a-Sb<sub>0.23</sub>Te<sub>0.77</sub> by an ML model of a learned potential → density 6.09 g/cm³
amorphous Sb14Si19S67 by an ML model of a learned potential → density 2.45 g/cm³